These calculated values have been blurred a little, so none is exact.

Next is interstitial B diffusion in HfZrO4 (Pc, ordered ferroelectric, charge state +3), where approximate HSE puts the migration energy along [1 0 0] at about 0.4 eV.
In the case of vacancy-mediated Ti diffusion on the Ga sublattice in Ga2O3 (C2/m, β-phase, charge state -2), the migration energy along [0 1 0] from approximate r²SCAN is about 2.7 eV.
For the E_mig within the (0 0 1) plane of interstitial K diffusion in BN (P6_3/mmc, hexagonal, charge state +1), approximate HSE yields about 0.1 eV.
Approximate r²SCAN | vacancy-mediated O diffusion on the N sublattice in TaN (P-6m2, WC-type) | E_mig within the (0 0 1) plane | about 3.90 eV
The short answer is that the approximate HSE E_mig within the (0 0 1) plane for interstitial B diffusion in AlN (charge state -1, unpaired electrons: 2) (remark: If the spin changes on the way, to 0 unpaired electrons, the barrier in r2SCAN could be as low as 0.70 eV; In HSE06 the form with 0 unpaired electrons is 0.08 eV lower, and its own barrier is 0.64 eV) is about 2.1 eV.
With the approximate HSE functional, the Em (3D) for interstitial Ag diffusion in ZrO2 (P2_1/c, monoclinic, charge state +1) works out to about 1.9 eV.
This section concerns Se migration by the vacancy mechanism in AlAs (F-43m, zinc-blende, on As's site, paired with a vacancy of As, charge +2) (remark: The guest and the vacancy have formal charges of one sign, so they may repel, and be kept together only by the definition), whose Em (3D) in approximate HSE is about 2.32 eV.
Here the migration energy along [0 1 0] for interstitial Si diffusion in YF3 (Pnma, orthorhombic, charge state +4) (remark: 1 of the search's elastic bands or relaxations gave no result, which could hide a lower path) is given by approximate r²SCAN as about 2.20 eV.
The short answer is that the approximate r²SCAN Em (3D) for interstitial Be diffusion in ZnSe (charge state +2) is about 1.16 eV.
The approximate HSE prediction for the migration energy along [0 0 1] of interstitial Ge diffusion in Si2N2O (Cmc2_1, orthorhombic, charge state 0) is 0.90 eV.
In this work, the Em (3D) for vacancy-mediated Sc diffusion on the Ca sublattice in CaF2 (Fm-3m, fluorite-type, charge state -1) at the approximate r²SCAN level is 2.18 eV.
We consider Mn migration by the interstitial mechanism in GaSb (F-43m, zinc-blende, charge +2, unpaired electrons: 5), for which the approximate r²SCAN Em (3D) is 0.06 eV.
At the approximate HSE level, the E_mig within the (0 0 1) plane for interstitial Ge diffusion in La2O3 (P-3m1, hexagonal, charge state +4) (remark: The lowest form's or the saddle's largest moves, in the smaller cell and then in HSE06, add up to over 0.8 Å, so HSE06's value is less sure) is 1.41 eV.
